Estimates from a network trained on simulations for real and hypothetical materials (not simulated directly):

Q: What does ML-r²SCAN with HSE06 band edges give for Se on O's site in Rb2Sr14Hf7Ti7O43 (P-1) (remark: further charges may be stable)?
A: The transition level above valence band (0/-1) is 3.9 eV.

Q: What does ML-r²SCAN+rVV10 with HSE06 band edges give for cubic ErSb(100) deposited on cubic PbS(111) (remark: this method failed a lab check; 4f levels left out)?
A: The electron barrier is 0.2 eV.

Task: estimate the ML-HSE06 + spin-orbit coupling result for In₀.₃₇₅Ga₀.₆₂₅As₀.₉₃₇₅Sb₀.₀₆₂₅/In₀.₃₁₂₅Ga₀.₆₈₇₅As₀.₉₃₇₅P₀.₀₆₂₅ on a (001) AlP₀.₈₁₂₅Sb₀.₁₈₇₅ substrate (remark: this method failed a lab check).
Answer: hole barrier from the first layer into the second 0.2 eV

Task: estimate the ML-r²SCAN+rVV10 with HSE06 band edges result for the CoSi₂(111)/ML SnO contact (remark: this method failed a lab check).
Answer: electron barrier 1.6 eV

Task: estimate the ML-r²SCAN+rVV10 result for Cu₃TaTeSe₂S (Cm) (evaluated at temperature T = 300 K).
Answer: isotopically pure lattice thermal conductivity 5 W/(m K)

Q: What does ML-r²SCAN+U+rVV10 give for the zinc ferrite (001) surface (R3̄m)?
A: The ionization energy is 6.5 eV.

Task: estimate the ML-r²SCAN+rVV10 with HSE06 band edges result for a film of trigonal SrZn₂P₂(101̄1) on tetragonal AgAlTe₂(101).
Answer: valence offset (film less substrate) 0.8 eV

Q: What does ML-r²SCAN+rVV10 give for 2L-Nb₂PdTe₄ (remark: this method failed a lab check)?
A: The work of separation is 0.41 J/m².